formula; space group; system; theory; remark; result
AlMoP₂Se₉; P2₁/c, no. 14; -; ML-r²SCAN+U and HSE06; -; static dielectric constant ε_0 7
TiMgAl2; P4/mmm; (101) surface; ML-RPBE; -; ΔE_H (RPBE) -0.5 eV
Hg3CdS4; I-42m; In on Hg's site, in the growth that favours it most; ML-r²SCAN+rVV10 with HSE06 band edges; further charges may be stable; formation energy ΔE_f with the Fermi level at the center of the bandgap -0.6 eV
AlB₂Li₃Te₆; P2₁2₁2, no. 18; -; ML-r²SCAN+rVV10; -; hole effective mass m_p* 0.8 mₑ